Estimates, from a fitted model

For each compound: ML-estimated refractive index; ML-estimated temperature of fusion [K]; ML-estimated static dielectric constant ε_s; ML-estimated band gap [eV]
rhombohedral SrSn(BiO₃)₂ [R3̄]: 2.27 1506 32.3 2.75
BaFe₂Br₂Cl₅: 1.91 728 7.5 2.68
Zn1.95Ca0.05GeO4: 1.75 1682 7.4 4.70
Ba₀.₅₅₂Sr₀.₁₇₅Ca₀.₂₅₉₄Cd₀.₀₁₃₆F₂: 1.47 1467 9.0 9.79
Sr₆YCo(BO₃)₆: 1.76 1682 9.7 3.34
(NF₄)₂OsCl₆: 1.70 254 4.05 2.51
LiAlF₄: 1.37 985 5.8 12.34
Pr2Zr2S2O5: 2.30 2232 22.3 3.07
Mg(NH₃)₂Cl₂: 1.59 598 5.8 6.57
LiGaAsHO5: 1.72 1130 8.2 5.18
orthorhombic Sb₄Te₁.₈Se₁.₂S₃ [Pmc2₁]: 4.43 789 113 0.79
Na0.72K0.28MgF3: 1.36 1224 7.1 10.62
NdAlSeO₆: 1.84 1615 11.7 5.02
CsIBr₂: 1.84 566 6.5 2.47
Cs₁.₉₆Rb₀.₀₄GeF₆: 1.39 783 5.2 8.46
H₂Rb₂B₁₀O₁₇: 1.53 865 4.72 6.65
rhombohedral LiAlSi₀.₀₃Ge₀.₉₇O₄ [R3]: 1.61 1596 5.9 6.31
CsSc₃O₅: 1.94 2194 14.6 5.19
Li2Ba(SiO3)2: 1.66 1448 8.6 7.08
HfZrMn₂O₆: 2.13 2084 22.1 3.34
AgAsC: 2.63 788 8.1 2.13
AlAgH2CO5: 1.69 864 7.5 4.59
Hg₀.₉₇Pd₀.₀₃F₂: 1.73 834 9.2 4.02
MnGeP₂: 3.59 1169 14.2 1.26
Ba₂ZrMnO₆: 2.30 2385 30.5 2.39
NaPdF₃: 1.68 972 7.0 2.62
NiH₄SO₆: 1.60 767 5.7 4.80
Ba₃LuLa₉O₁₈: 2.04 2306 27.8 4.85
triclinic NaFePHO₅ [P1̄]: 1.80 1033 10.4 2.53
LiBrO₃: 1.71 567 6.6 5.66
GeCoF6: 1.46 924 5.4 4.75
Sm4Si2Se3O7 [I41/amd]: 2.26 1929 15.0 3.03